Estimates, from a fitted model

Specification: ML-estimated band-gap energy of Nb2SiSbSe10, 0.75 electronvolts

Specification: ML-estimated band-gap energy of Ca0.0882Ba1.6758H2.529I, 3.0 electronvolts

Specification: ML-estimated band-gap energy of Mn3K2Se3O16, 2.0 electronvolts

Specification: ML-estimated band-gap energy of V4Na2S11, 1.1 electronvolts

Specification: ML-estimated band-gap energy of CuLa3SiSe7, 2.2 electronvolts

Specification: ML-estimated band-gap energy of Pb2GdS4, 1.3 electronvolts

Specification: ML-estimated band-gap energy of La0.95Sr0.05O2 (space group Fm-3m), 2.6 electronvolts

Specification: ML-estimated band-gap energy of BaLu2S3.9Se0.1, 2.1 electronvolts